GaZn2AgSe4 (I-42m); ML-r2SCAN; isotropic average of the lattice thermal conductivity tensor at 300 K without isotopic disorder (phonon Boltzmann equation, r2SCAN meta-GGA): 3 W/(m K)
zinc aluminate (ZnAl2O4) (R-3); ML-r2SCAN; isotropic average of the lattice thermal conductivity tensor at 300 K without isotopic disorder (phonon Boltzmann equation, r2SCAN meta-GGA): 12 W/(m K)
Zn2Be3Hf3O11 (P-42_1m), T = 300 K; ML-r2SCAN; κL (isotopically pure): 8 W/(m K)
In3Y2N5 (P3m1), T = 300 K; ML-r2SCAN; κL (isotopically pure): 20 W/(m K)